Estimates, from a fitted model

Table. ML-estimated thermal conductivity k [W m⁻¹ K⁻¹].
S2I2O: 1.2
CrTiTe3: 1.3
CoAgBiSe3: 0.45
LiY0.3Lu0.7F4 (I41/a): 4.1
MgSi0.2Ge0.8N2Yb0.02O0.03: 12
Ba0.6Sr1.4Sn: 0.8
KBiTe2: 0.78
GaBrSe2: 1.5
CeTaPdO6 (P42nm): 4.4
LiLaSe2: 1.7
Tl3AsTe3 (R3m): 0.37
Cu3NbS3.95Se0.05: 3.9
Cs3Bi2I6Br3: 0.20
Cs4PbCl1.5Br4.5: 0.27
SrHgSnSe4: 0.52
Sr4ErB3O10: 1.6